Estimates, from a fitted model

# ML-estimated Young's modulus E [gigapascals]; ML-estimated bulk modulus [gigapascals]
Ti0.7Al0.3: 151, 110
Ti0.37Nb0.63C: 505, 280
Tb4Co4Bi: 84, 74
NbN0.2175C0.6525: 435, 294
zirconium niobium carbide (ZrNb4C5): 473, 276
intermetallic Zn0.2156In0.0044Ni0.74Pt1.04: 212, 223
C3Al2NiN: 202, 151
iron rhodium boride (Fe2RhB2): 258, 233
intermetallic CaEr: 35.6, 28.1
Hg4Ge: 18.7, 37.6
Cr3Os2: 324, 283
CuSiMoO6: 105, 72
tin lead oxide (Sn0.75Pb0.25O2): 218, 188
Eu2Ta2S7 (Fd-3m): 80, 69
Ag2S0.84Se0.16 (P21/c): 31.4, 62
selane (H2Se): 11.1, 7.9